Estimates from a network trained on simulations for possibly hypothetical materials (not first-principles results).

ScIrNiZn intermetallic [F-43m] was studied in ML-DFT-r2SCAN, where its Im ε_inter at ħω = 1 eV equals 51.0.

Within ML-DFT-r2SCAN, the lanthanum cobalt manganese arsenide La2Co3MnAs4 [P-4m2] is found to have an Im ε_inter at ħω = 1 eV of 21.3.

MgRh4Ga4 intermetallic [R-3m] was studied in ML-DFT-r2SCAN, where its Im ε_inter at ħω = 1 eV equals 24.3.

Sr2Au4In3Pt [P-4m2] was studied in ML-DFT-r2SCAN, where its Im ε_inter at ħω = 1 eV equals 33.7.

Y2Ir9Zn [P4/mmm] was studied in ML-DFT-r2SCAN, where its Im ε_inter at ħω = 1 eV equals 59.

Within ML-DFT-r2SCAN, Ca2PdAl6 intermetallic [P-3m1] is found to have an Im ε_inter at ħω = 1 eV of 44.6.

Within ML-DFT-r2SCAN, Sc3Sr2Cu3 intermetallic [Immm] is found to have an Im ε_inter at ħω = 1 eV of 24.9.

ZrMo2 intermetallic [Fd-3m] was studied in ML-DFT-r2SCAN, where its Im ε_inter at ħω = 1 eV equals 41.2.

Au3Ni intermetallic [Pnma] was studied in ML-DFT-r2SCAN, where its Im ε_inter at ħω = 1 eV equals 41.2.

Within ML-DFT-r2SCAN, the calcium iron copper arsenide CaFeCuAs2 [P3m1] is found to have an Im ε_inter at ħω = 1 eV of 13.8.

Within ML-DFT-r2SCAN, Ga2NiCu intermetallic [P4/mmm] is found to have an Im ε_inter at ħω = 1 eV of 17.0.

Hf4Sc3Ti2Ga18Ir3 [P4/mmm] was studied in ML-DFT-r2SCAN, where its Im ε_inter at ħω = 1 eV equals 31.3.

the strontium aluminum germanide SrAl3Ge2 [C2/m] was studied in ML-DFT-r2SCAN, where its Im ε_inter at ħω = 1 eV equals 20.5.

Th8Pt [I4/mmm] was studied in ML-DFT-r2SCAN, where its Im ε_inter at ħω = 1 eV equals 71.

Within ML-DFT-r2SCAN, Hf2NiRuV [Imm2] is found to have an Im ε_inter at ħω = 1 eV of 45.4.

La5PtGa2 intermetallic [Pbam] was studied in ML-DFT-r2SCAN, where its Im ε_inter at ħω = 1 eV equals 38.9.

Sr3Y4Ti2Cr3N12 [Imm2] was studied in ML-DFT-r2SCAN, where its Im ε_inter at ħω = 1 eV equals 6.4.

Within ML-DFT-r2SCAN, the cobalt silver aluminum carbide Co2AgAlC [P4/mmm] is found to have an Im ε_inter at ħω = 1 eV of 26.0.

Within ML-DFT-r2SCAN, the copper aluminum silicide Cu14AlSi [Amm2] is found to have an Im ε_inter at ħω = 1 eV of 39.8.

Within ML-DFT-r2SCAN, Al4Si12IrOs12Ru3 [P4/nmm] is found to have an Im ε_inter at ħω = 1 eV of 9.7.

Within ML-DFT-r2SCAN, Mo2Sc3Pt4 intermetallic [C2/m] is found to have an Im ε_inter at ħω = 1 eV of 41.2.

Within ML-DFT-r2SCAN, Y5MgCu4 intermetallic [P4/mmm] is found to have an Im ε_inter at ħω = 1 eV of 26.2.

Within ML-DFT-r2SCAN, La3Ag5 intermetallic [Cmcm] is found to have an Im ε_inter at ħω = 1 eV of 42.4.

ordered Al0.5In0.5SnGeSe [Cmmm] was studied in ML-r2SCAN+rVV10, where its Im ε_inter at ħω = 1 eV equals 5.48.

Ca3Mg4Pd4 intermetallic [Pm] was studied in ML-DFT-r2SCAN, where its Im ε_inter at ħω = 1 eV equals 37.4.

the yttrium rhodium silicide Y3Rh7Si4 [C2/m] was studied in ML-DFT-r2SCAN, where its Im ε_inter at ħω = 1 eV equals 36.1.

Within ML-DFT-r2SCAN, the strontium palladium chloride Sr2Pd12Cl7 [P-3] is found to have an Im ε_inter at ħω = 1 eV of 14.0.

Within ML-DFT-r2SCAN, Al15Zn2In3 [Immm] is found to have an Im ε_inter at ħω = 1 eV of 77.

LuZn3 [Pm-3m] was studied in ML-DFT-r2SCAN, where its Im ε_inter at ħω = 1 eV equals 28.7.

Within ML-DFT-r2SCAN, YLa2Pd2 [P4/mbm] is found to have an Im ε_inter at ħω = 1 eV of 37.7.

Cu2Sn2O5 [Pnn2] was studied in ML-r2SCAN+rVV10, where its Im ε_inter at ħω = 1 eV equals 1.66.

Within ML-DFT-r2SCAN, ordered Zr0.5Hf0.5Ni2 [F-43m] is found to have an Im ε_inter at ħω = 1 eV of 54.4.